A machine-learned model estimated all of the following values to approximate the stated functional; they are not calculations or measurements. Some random noise has been added.

We consider P at a site normally held by Si sitting between the V2B3 film and the Si(001) surface (remark: an idealized interface), for which the ML-predicted r2SCAN segregation energy (negative when the best interface site is more stable than a site inside the semiconductor) is -0.8 eV.
Density functional theory with ML-predicted r2SCAN puts the segregation energy (best interface site versus semiconductor bulk, negative values favour pile-up) for N at an interstitial site at the boundary between Si(111) and a film of Sr (remark: an idealized interface) at about -2.2 eV.
When Ga at a site normally held by Si at the interface of V3Ir on Si(001) (remark: an idealized interface) is treated with ML-predicted r2SCAN, the segregation energy per dopant atom is -0.8 eV.
The ML-predicted r2SCAN bulk-to-interface transfer energy (dopant energy at the best interface site minus that in the semiconductor) for the NbB2 (AlB2 type)/Ge(001) interface with an extra Ti atom between lattice sites (remark: an idealized interface) is -2.97 eV.
Applied to P occupying one Si site at the junction of amorphous Al0.6Nd0.4O1.5 and Si(001) (remark: an idealized interface; a learned potential made the glass), ML-predicted r2SCAN gives the segregation energy (minimum dopant energy over interface sites minus its energy within the semiconductor) as -0.8 eV.
With ML-predicted r2SCAN, the bulk-to-interface segregation energy for Bi at a site normally held by Ge at an interface site in the amorphous Sc0.9Si0.1O1.55/Ge(001) stack (remark: an idealized interface; a learned potential made the glass) is about 0.0 eV.
With exchange and correlation described by ML-predicted r2SCAN, the energy of segregation (dopant at the optimal interface site minus dopant in the semiconductor) for an interface between NiSi2 and Ge(110) containing a single Al interstitial (remark: an idealized interface) is -2.1 eV.
The segregation energy obtained with ML-predicted r2SCAN for an interstitial Zn atom at the interface of SiGe(001) with an overlayer of Sr5Ge3 (remark: an idealized interface) is about -2.4 eV.
Within the ML-predicted r2SCAN approximation, the energy of segregation (dopant at the optimal interface site minus dopant in the semiconductor) for Sb on a host lattice site at the buried interface of Ni2B (relaxed from COD 1511265)-covered Si(111) (remark: an idealized interface) takes the value about 0.2 eV.
With the ML-predicted r2SCAN functional, the segregation energy per dopant atom for the NiSi (MnP type)/SiGe(001) interface with Se substituting for Si (remark: an idealized interface) works out to -2.2 eV.
For reference, the ML-predicted r2SCAN segregation energy per dopant atom for Re (hcp) on Si(001) with the Mo interstitial at the interface (remark: an idealized interface) is -2.5 eV.
Using ML-predicted r2SCAN, we find that the segregation energy (negative when the best interface site is more stable than a site inside the semiconductor) for one Ge atom in place of a host Si atom placed at the BaGe6-on-Si(110) interface (remark: an idealized interface) is about 0.10 eV.
For substitutional N at the Si(110) face beneath a layer of Ru (remark: an idealized interface), ML-predicted r2SCAN gives the segregation energy (dopant energy at the best interface site minus that inside the semiconductor) as -3.5 eV.
We consider an interstitial Mn atom at the boundary between SiGe(110) and a film of Mn5Ge3 (remark: an idealized interface), for which the ML-predicted r2SCAN segregation energy (energy change on moving the dopant from inside the semiconductor to its most stable interface site) is about -2.40 eV.
The ML-predicted r2SCAN value of the interfacial segregation energy (energy at the preferred interface site, taking the semiconductor interior as zero) for In occupying one Si site at the interface that Si(001) forms with amorphous Ta0.9Nb0.1O2.5 (remark: an idealized interface; a learned potential made the glass) is -0.2 eV.
Here the segregation energy for one Nb atom in an interstitial position at the boundary between Si(001) and a film of Pd (remark: an idealized interface) is given by ML-predicted r2SCAN as -1.9 eV.
With ML-predicted r2SCAN, the minimum segregation energy (interface minus semiconductor interior, at the most favourable site) for the W interstitial at the buried interface of TiAl3-covered Si(001) (remark: an idealized interface) is about -2.5 eV.
